Surrogate-model predictions

Compound, Theory, Remark, Work of separation [J/m²]
Fm-3m Cu(110) on P6/mmm YCu5(0001), ML-r2SCAN+rVV10, -, 3.32
face-centered cubic platinum(100)/NaCl-type PaAs(100) junction, ML-r2SCAN+rVV10, -, 4.47
monoclinic Ni₅Ge₃(100)/orthorhombic silver thiophosphate (100) junction, ML-r2SCAN+rVV10, this method failed a lab check: work of separation, 1.97
tetragonal ditungsten boride (001)/cubic Laves phase YNi₂(100) junction, ML-r2SCAN+rVV10, -, 4.57
cubic lanthanum(100)/monoclinic cobalt monogermanide (001) junction, ML-r2SCAN+rVV10, -, 3.62
Fddd TiSi2(111) on P4/mmm FePt(101), ML-r2SCAN+rVV10, -, 3.17
cubic lanthanum tristannide (111)/hexagonal AuSn(101̄0) junction, ML-r2SCAN+rVV10, -, 1.27
cubic lanthanum monoselenide (100)/α-BaCu₂Se₂(100) junction, ML-r2SCAN+rVV10, this method failed a lab check: work of separation, 1.35
Fm-3m Ca(100) on Cmce Ba2PdF6(100), ML-r2SCAN+rVV10, this method failed a lab check: work of separation, 2.93
cubic tin telluride (111)/hexagonal lithium arsenide (0001) junction, ML-r2SCAN+rVV10, -, 0.7
cubic germanium telluride (111)/tetragonal manganese dioxide (100) junction, ML-r2SCAN+rVV10, -, 0.94
tetragonal Nb₃Si₂(110)/monoclinic magnesium metavanadate (001) junction, ML-r2SCAN+rVV10, this method failed a lab check: work of separation, 2.67
orthorhombic indium monosulfide (010)/orthorhombic silver copper sulfide (001) junction, ML-r2SCAN+rVV10, -, 0.96
Cr(110) on LiYF4(112) (scheelite structure), ML-r2SCAN+rVV10, this method failed a lab check: a work of adhesion's change between two substrates, 0.83
Pmmn CuTe(001) on R-3m RbHoS2(10-11), ML-r2SCAN+rVV10, this method failed a lab check: work of separation, 0.22
tantalum(110)/B-terminated aluminium diboride-type magnesium diboride (0001), ML-r2SCAN+rVV10, "this method has passed no lab check, and failed one on pairs that react", 7.63
cubic boron nitride (100)/cubic strontium chloride (111) junction, ML-r2SCAN+rVV10, -, 0.27
hexagonal Ta₃AlC₂(0001)/monoclinic arsenic telluride (201) junction, ML-r2SCAN+rVV10, this method failed a lab check: work of separation, 2.76
P4/nmm ThOSe(001) on Pnnm FeAs2(101), ML-r2SCAN+rVV10, -, 1.13
P-421c Pd4Se(100) on I4/mcm Cr5B3(001), ML-r2SCAN+rVV10, -, 4.94
bismuth(0001)/scheelite-type calcium molybdate (112), ML-r2SCAN+rVV10, this method failed a lab check: a work of adhesion's change between two substrates, 0.32
α-Al(110)/cubic calcium fluoride (110) junction, ML-r2SCAN+rVV10, this method failed a lab check: work of separation, 0.6
tetragonal niobium arsenide (001)/cubic Nb₃Pt(100) junction, ML-r2SCAN+rVV10, -, 4.64
cerium(111)/zircon-type yttrium orthovanadate (110), ML-r2SCAN+rVV10, this method failed a lab check: a work of adhesion's change between two substrates, 1.92
cubic neodymium hexaboride (111)/hexagonal vanadium aluminum carbide (0001) junction, ML-r2SCAN+rVV10, -, 3.98
face-centered cubic nickel(100)/hexagonal Pt₂Ge(101̄0) junction, ML-r2SCAN+rVV10, -, 4.16
rhenium(0001)/scheelite-type strontium molybdate (001), ML-r2SCAN+rVV10, this method failed a lab check: a work of adhesion's change between two substrates, 0.9
Fm-3m Cu(100) on Pm-3m RuAl(110), ML-r2SCAN+rVV10, -, 3.99
Fm-3m Rb2TeCl6(100) on Fm-3m CsH(100), ML-r2SCAN+rVV10, -, 0.23
CdI2-type palladium ditelluride (0001)/pyrochlore bismuth iridate (111) junction, ML-r2SCAN+rVV10, -, 1.23
cubic LaRu₂(110)/rhombohedral Ba₃Nb₂O₈(0001) junction, ML-r2SCAN+rVV10, this method failed a lab check: work of separation, 0.92
hexagonal cadmium selenide (0001)A/α-Li₂O(111) junction, ML-r2SCAN+rVV10, -, 0.37